ML-r2SCAN predicts that orthorhombic LiHf2TaO7 (Cmcm) has a predicted band gap in the presence of spin-orbit coupling of 4.1 eV.
ML-r2SCAN predicts that tetragonal ScMnGe (I4/mmm) has a predicted band gap in the presence of spin-orbit coupling of 0.0 eV.
ML-HSE06 predicts that triclinic K2HfSi6O15 (P-1) has a predicted band gap in the presence of spin-orbit coupling of 6.9 eV.
ML-HSE06 predicts that monoclinic La2O2(CO3) (C2/c) has a predicted band gap in the presence of spin-orbit coupling of 5.6 eV.
ML-HSE06 gives monoclinic Ta2NiSe2S4 (C2/m) a predicted band gap in the presence of spin-orbit coupling of 0.0 eV.
ML-HSEsol gives CsKCl3 (Fm-3m) a predicted band gap in the presence of spin-orbit coupling of 3.2 eV.
ML-r2SCAN predicts that Tl2Zn3Fe3AgF18 (P-1) has a predicted band gap in the presence of spin-orbit coupling of 1.1 eV.
ML-r2SCAN predicts that orthorhombic Y3RhPt2ZnIn2 (Amm2) has a predicted band gap in the presence of spin-orbit coupling of 0.0 eV.